Estimates, from a fitted model

Columns: ML-estimated ε_∞; ML-estimated Debye temperature θ_D [kelvins]; ML-estimated bulk modulus [GPa]
Fe₇BiWO₁₅ = 6.0 440 154
EuBr (space group F-43m) = 4.97 150 24.7
LiGePO₅ = 2.86 600 97
phosphane (PH₃) = 2.98 230 4.73
K₂BaYb₂Se₅ = 5.1 190 38.9
Rh₀.₃Sn₀.₇Te = 26.7 190 46.4
Zn₀.₉₄Sn₁.₀₆N₂ (space group P6₃mc, #186) = 6.2 450 137
NaBaF₃ = 2.15 350 55